Estimates for ideal, clean interfaces

P-3m1 CaMg2Sb2(10-11) on P63/mmc BaAgP(10-10) by surrogate r2SCAN+rVV10 -> work of separation 0.83 J/m²
R-3m Bi3Se4(0001) on P212121 BaSiO3(001) by surrogate r2SCAN+rVV10 (remark: this method failed a lab check: work of separation) -> work of separation 0.23 J/m²
Cu(100) (Fm-3m) on top of Sr(10-11) (P6_3/mmc) by surrogate r2SCAN+rVV10 -> work of separation 1.86 J/m²
DyCl3(001) (Cmcm) on top of Cu3AsS4(010) (Pmn2_1) by surrogate r2SCAN+rVV10 -> work of separation 0.25 J/m²
Pnma NiSi(111) on P63/mmc Cr2AlC(0001) by surrogate r2SCAN+rVV10 -> work of separation 4.99 J/m²
Cmcm YGe(111) on P4/mmm TiAl(001) by surrogate r2SCAN+rVV10 -> work of separation 3.38 J/m²
Ba3SnO(100) (Pm-3m) on top of MoO3(100) (Pnma) by surrogate r2SCAN+rVV10 (remark: this method failed a lab check: work of separation) -> work of separation 2.38 J/m²
InSb(111)B (F-43m) on top of Mg3Sb2(10-11) (P-3m1) by surrogate r2SCAN+rVV10 -> work of separation 0.87 J/m²
NaBr(100) (Fm-3m) on top of Ca2PI(10-14) (R-3m) by surrogate r2SCAN+rVV10 -> work of separation 0.27 J/m²
MoO2(101) (P4_2/mnm) on top of RbO(011) (Immm) by surrogate r2SCAN+rVV10 (remark: this method failed a lab check: work of separation) -> work of separation 0.57 J/m²
Pt2B(0001) (P6_3/mmc) on top of PdAs2(111) (Pa-3) by surrogate r2SCAN+rVV10 -> work of separation 2.39 J/m²
P-421m BaSe3(001) on I4/mmm SrO2(001) by surrogate r2SCAN+rVV10 -> work of separation 0.26 J/m²
R-3m CuInO2(11-20) on P63/mmc LiNbO2(0001) by surrogate r2SCAN+rVV10 -> work of separation 1.22 J/m²
V3Si(110) (Pm-3n) on top of RuTe2(100) (Pa-3) by surrogate r2SCAN+rVV10 (remark: this method failed a lab check: work of separation) -> work of separation 3.07 J/m²
Co(10-10) (P6_3/mmc) on top of Tc(10-11) (P6_3/mmc) by surrogate r2SCAN+rVV10 -> work of separation 4.98 J/m²
PtSb(10-10) (P6_3/mmc) on top of Li3P(0001) (P6_3/mmc) by surrogate r2SCAN+rVV10 (remark: this method failed a lab check: work of separation) -> work of separation 0.84 J/m²